Estimated by a model fitted to DFT

- ThNi2 (10-11) (P6/mmm) deposited on PrMg2 (110) (Fd-3m): ML-estimated r2SCAN+rVV10 interface separation energy 2.46 J/m2
- TmAu (111) (Pm-3m) deposited on Mo2N (001) (I41/amd): ML-estimated r2SCAN+rVV10 interface separation energy 2.91 J/m2
- Ca (111) on Zr-terminated SrZrO3 (101): ML-estimated r2SCAN+rVV10 (remark: this method failed a lab check: a work of adhesion's change between two substrates) work of interfacial separation per unit area 1.2 J/m2
- ThN (100) (Fm-3m) deposited on LuRh2 (110) (Fd-3m): ML-estimated r2SCAN+rVV10 interface separation energy 3.49 J/m2